Calculated results with some random noise added

approximate HSE06 hybrid DFT gives Sc on Al's site next to Y on Al's site in wurtzite AlN (P63mc) a (-1/0) acceptor level below the conduction band of 0.75 eV. approximate HSE06 hybrid DFT predicts that Si on Al's site next to a vacancy of Al in theta-Al2O3 (C2/m) (remark: the host may rearrange around Si_Al–v_Al(+2); the host may rearrange around Si_Al–v_Al(+1)) has a (+1/+2) double donor level below the conduction band of 6.29 eV.